Estimates, from a fitted model

# ML-estimated refractive index n; ML-estimated atomic volume [Å³ per atom]; ML-estimated bulk modulus [GPa]; ML-estimated electronic dielectric constant
Br₂Ca₂H₄O₄Zn = 1.7 13.94 38.7 3.0
Br₂H₆N₂Sr = 1.7 14.15 23.3 2.9
FeP3N3Br9 = 2.1 27.7 13.1 4.0
Sr4Li6PdW3O18 = 2.0 11.84 97 4.1
MgO₄Se = 1.7 12.03 62 2.8
CdCl₂O₆ = 1.6 15.20 21.0 2.7
Ca₀.₄₀₅Sr₀.₃₃₆Ba₀.₂₄₆₁Cu₀.₀₁₃F₂ = 1.4 15.72 66 2.0
YCdCl3O7 = 1.7 16.00 31.3 3.2
Li3Mg4MoH9N8 = 1.9 9.62 43.3 3.5
AsF₆Ho = 1.5 14.42 32.9 2.4
Ir₂Nd₃O₁₆Sr₃Y₃ = 2.2 13.75 138 4.7
Na₆MgSe₄O₁₅.₄S₀.₆ = 1.6 13.79 41.2 2.6
Ba₂O₁₂Rb₂S₃ = 1.6 15.79 37.8 2.6
Co₂Cs₂O₁₂S₃ = 1.6 15.31 32.1 2.6
EuO₅Pr₂Sr = 2.1 16.04 105 4.4
Ba₂O₂₂P₃Ta₅ = 1.9 14.13 88 3.7